Estimates, from a fitted model

For each compound: ML-estimated elastic modulus [GPa]; ML-estimated Debye temperature [K]; ML-estimated linear thermal expansion coefficient [10⁻⁶/K]; ML-estimated energy of formation [eV atom⁻¹]; ML-estimated heat conductivity [W/(cm K)]
Cr₂C₀.₈S₀.₂ [#58]: 320, 630, 10.7, -0.21, 0.067
Ti₂Zr₃Si₂N₃: 310, 572, 8.0, -1.48, 0.176
TaC0.784O0.196 [Fm-3m]: 430, 479, 7.3, -0.96, 0.331
Ti3Mn2C3N2: 330, 688, 9.7, -0.92, 0.147
Sc11Sn10: 110, 308, 13.7, -0.76, 0.181
MnAl1.379Ge0.591: 160, 458, 14.2, -0.25, 0.108
Ta₀.₁₁₄Nb₀.₂₆₆Sb₀.₅₄CS₀.₀₈: 130, 330, 7.9, 0.00, 0.107
Mn₃Rh₀.₈Ir₀.₂N₀.₇₅: 220, 404, 12.2, -0.37, 0.098
Ni₀.₈₈Cu₀.₁₂: 210, 447, 13.1, -0.04, 1.55
Ta₀.₆₅W₀.₃₅C: 500, 569, 6.6, -0.50, 0.293
ZrSrSe₃: 71, 241, 14.0, -1.84, 0.0094
SnZn₃BaN₄: 160, 395, 10.7, -0.34, 0.0315
Cu₂VAl [#225]: 150, 358, 13.6, -0.11, 0.215
C₃TlYb₄: 100, 220, 12.8, -0.44, 0.073
Ge0.8Cu0.2: 100, 325, 15.4, 0.04, 0.299
Hf₀.₇₁Nb₀.₂₉B₂: 555, 728, 6.1, -1.02, 0.88
BaCaSiO: 70, 296, 14.7, -1.76, 0.0142
RhPdGe: 160, 288, 12.2, -0.54, 0.117
Ga2W: 190, 327, 10.5, -0.03, 0.134
Ni₂MgMn: 130, 359, 15.0, -0.19, 0.51
Na₂SrO₂: 100, 462, 20.1, -2.15, 0.065
Fe₁.₀₅Co₀.₂₅W₀.₅Ga₀.₂ [#221]: 240, 370, 10.1, -0.06, 0.118
Mn₅Si₀.₀₃P₀.₉₇B₂: 290, 592, 11.5, -0.47, 0.124
Ti0.94Hf0.06N: 460, 790, 9.2, -1.79, 0.495
Hf₁₃Nd: 130, 224, 7.0, -0.05, 0.155
Hf₀.₈₃Nb₀.₁₇B₂: 533, 707, 6.2, -1.04, 0.79
Zr₀.₀₁₂Ta₀.₅₄Mn₀.₂₈₈Ir₀.₁₆: 280, 311, 7.8, -0.32, 0.074
CeCa₂O₄: 150, 470, 10.2, -3.50, 0.0378
Ba3Ni(SrS)3: 36, 186, 21.4, -1.45, 0.0085
TiRu2: 210, 372, 8.6, -0.33, 0.140
Hf4NbC4N: 460, 547, 7.3, -1.21, 0.275
MnB₀.₉₆Ge₀.₀₄: 360, 767, 9.4, -0.42, 0.245